Update: Sc₄Mn₂O ML-estimated bulk modulus is 89 GPa.
Update: AgRb₃Te₁₃ ML-estimated band gap is 0.94 eV.
Update: ONi₂Si ML-estimated characteristic Debye temperature is 388 K.